Neural-network predictions for real and hypothetical materials (not first-principles results)

When Cr3MgO9 in No. 115 is calculated with ML-r²SCAN, the cohesive energy (E_coh) is 4.9 eV/atom.
When Sn2RhAg in No. 58 is calculated with ML-r²SCAN, the cohesive energy (E_coh) is 3.9 eV/atom.
When SnPtSe in No. 61 is calculated with ML-r2SCAN+rVV10, the cohesive energy (E_coh) is 4.8 eV/atom.
We ran ML-r²SCAN on Sc5Si2Ni3Ag6Bi4 in No. 1 and found that its cohesive energy (E_coh) is 3.9 eV/atom.
When GeO(SeO3) in Pna21 is calculated with ML-r2SCAN+rVV10, the cohesive energy (E_coh) is 4.3 eV/atom.
When Au15Pt9Cu3Mn in No. 183 is calculated with ML-r²SCAN, the cohesive energy (E_coh) is 4.3 eV/atom.
We ran ML-r2SCAN+rVV10 on AlIn3Sb4 in No. 215 and found that its cohesive energy (E_coh) is 3.1 eV/atom.
When SnCaRbCs in No. 38 is calculated with ML-r²SCAN, the cohesive energy (E_coh) is 2.0 eV/atom.
When NiPt4Si3 in No. 47 is calculated with ML-r²SCAN, the cohesive energy (E_coh) is 5.8 eV/atom.
We ran ML-r²SCAN on Mn2La3Ge3 in No. 63 and found that its cohesive energy (E_coh) is 4.5 eV/atom.
We ran ML-r²SCAN on Ti2GeN in No. 194 and found that its cohesive energy (E_coh) is 5.8 eV/atom.
When Pt2TaC in No. 11 is calculated with ML-r²SCAN, the cohesive energy (E_coh) is 7.2 eV/atom.
We ran ML-r²SCAN on Ag2Ba6P in No. 58 and found that its cohesive energy (E_coh) is 2.8 eV/atom.
We ran ML-r²SCAN on Ga8Cu4Zr in No. 123 and found that its cohesive energy (E_coh) is 3.5 eV/atom.
We ran ML-r²SCAN on RhMgAs in No. 189 and found that its cohesive energy (E_coh) is 4.0 eV/atom.
We ran ML-r²SCAN on Ni3Sn4Sb7Au4 in No. 162 and found that its cohesive energy (E_coh) is 3.3 eV/atom.